This document contains no calculations or measurements, only machine-learned estimates of what each named method would give. Some random noise has been added.

The short answer is that the ML-r2SCAN relaxed work of separation (impurity left on the energetically preferred surface) for fluorite-type NiSi2(110) covered first with Al at a dose of 1.2e15 cm^-2 and then with Au(111) (remark: not checked against measurements) is 1.8 J/m².
Based on ML-r2SCAN+rVV10, the work of separation for an interface holding F at 0.88 monolayer coverage between Os(0001) and Pd2Si(11-21) (Fe2P structure) (remark: this method has passed no lab check, and failed one on pairs that react) is estimated at 0.4 J/m2.
Question: For the first-neighbour pair formed by one H atom in an interstitial position and In substituting for B in cubic BN, what is the defect-pair binding energy (all species neutral, positive for attraction) in ML-HSE06? Answer: 0.9 eV.
What does ML-r2SCAN+rVV10 give for the work of separation (relaxed separated slabs minus the joined interface, per unit area, with the impurity on its preferred side) of Sn(100)/antifluorite-type Li2O(111) with 6.8 atoms of O per square nanometre between film and substrate (remark: this method failed a lab check: a work of adhesion's change between two substrates)? 0.83 J/m2.
For the neutral-state binding energy for Fe occupying one Ge site as a nearest neighbour of Co at a site normally held by Ge in germanium, the ML-HSE06 value is 0.75 eV.
What does ML-HSE06 give for the pair dissociation energy (energy needed to split the neutral pair into isolated neutral defects) of a defect pair in fluorite CeO2 with Y at a site normally held by Ce next to the As-on-Ce substitution? 0.80 eV.
The ML-HSE06 binding energy (separated minus paired, all defects neutral) for Na occupying one Ge site next to the Bi-on-Si substitution in SiGe, ordered as zinc blende (the real alloy is random) is 2.7 eV.
Result for Zn on the Si sublattice at the interface between Ta5Si3 and Si(111) (remark: an idealized interface), ML-r2SCAN level, segregation energy per dopant atom: -2.16 eV.
Turning to one Mo atom in an interstitial position at the Ge(111) face beneath a layer of Ni3Ge (Cu3Au type) (remark: an idealized interface), the ML-r2SCAN interfacial segregation energy amounts to -2.9 eV.
Checked the ML-HSE06 pairwise binding energy for one Na atom in an interstitial position in the first coordination shell of an extra Na atom between lattice sites in BN (P63/mmc) (remark: all defects neutral) and got 1.25 eV.
The ML-r2SCAN data give the best-site segregation energy (interface minus semiconductor interior) for Ag3Sb (relaxed from COD 1510041) on Si(111) with one Ta atom in an interstitial position at the interface (remark: an idealized interface) as -2.0 eV.
Estimated relaxed work of adhesion for the Cr(110)/HfO2(101) (tetragonal zirconia structure) junction incorporating H at a coverage of 1/3 ML (remark: not checked against measurements) (ML-r2SCAN): 1.3 J/m².
The ML-r2SCAN prediction for the bulk-to-interface transfer energy (dopant energy at the best interface site minus that in the semiconductor) of a substitutional Sb atom at the interface of Na on Ge(111) (remark: an idealized interface) is -1.6 eV.
Turning to a single Ni interstitial at the junction of Zr5Te4 and Si(110) (remark: an idealized interface), the ML-r2SCAN interface segregation energy (lowest-energy interface site minus semiconductor bulk site) amounts to -3.06 eV.
Q: What is the ML-HSE06 defect-pair binding energy (all species neutral, positive for attraction) for the nearest-neighbour pair of Be at a site normally held by Si and a single vanadium atom replacing Ge in SiGe (F-43m)? A: about 1.2 eV.
For the 1NN complex of substitutional As on the Sb site with the Ti_Ga substitutional defect in zinc-blende GaSb, the pair dissociation energy (energy needed to split the neutral pair into isolated neutral defects) expected from ML-HSE06 is about 0.8 eV.
